Machine-learning estimates, not calculations

| crystal | space group | case | theory | result |
|---|---|---|---|---|
| hexagonal La2O3 | P-3m1, trigonal | Cl–H complex (Cl_{i}–H_{i}) | ML-predicted HSE06 hybrid DFT | complex binding energy for Cl_{i} (q = -1) + H_{i} (q = -1) → (Cl_{i}–H_{i}) (q = -2) (positive means attraction) 0.16 eV |
| CuAu-I ordered InGaAs2 | P-4m2 | Sb on Ga's site next to Y on Ga's site, an ordered alloy | ML-predicted HSE06 hybrid DFT | complex binding energy for Fermi level in the middle of the gap (positive means attraction) -0.01 eV |
| wurtzite ZnO | - | Be–P complex (BeZn–PO) | surrogate HSE06 hybrid DFT | complex binding energy for Be_{Zn} (q = +1) + P_{O} (q = +3) → (Be_{Zn}–P_{O}) (q = +4) (positive means attraction) 1.53 eV |
| diamond (C) | - | Be–Cl complex (Be_{C}–Cl_{i}) | surrogate HSE06 hybrid DFT | complex binding energy for neutral pair from neutral constituents (positive means attraction) 6.03 eV |
| cubic GaAs | - | Fe–Si complex (FeGa–SiGa) | ML-HSE06 hybrid DFT | complex binding energy for Fe_{Ga} (q = -1) + Si_{Ga} (q = +1) → (Fe_{Ga}–Si_{Ga}) (q = 0) (positive means attraction) 0.34 eV |
| w-AlN | - | Hf–Cl complex (Hf_{Al}–Cl_{i}) | estimated HSE06 hybrid DFT | complex binding energy for neutral pair from neutral constituents (positive means attraction) 2.98 eV |
| beta-Ga2O3 | C2/m | N on O's site next to Ta on Ga's site | ML-predicted HSE06 hybrid DFT | complex binding energy for Fermi level at the conduction band minimum (positive means attraction) 0.28 eV |
| zinc-blende SiGe | - | Be–Sb complex (BeSi–SbSi), chemically ordered alloy | ML-HSE06 hybrid DFT | complex binding energy for neutral pair from neutral constituents (positive means attraction) 1.71 eV |